Within ML-r²SCAN with HSE06 band edges, the point defect C_N in Sr2BN2F in Pnma (in the growth that favours it most) (remark: further charges may be stable) is found to have a formation energy with Fermi level in mid gap of 1.40 eV.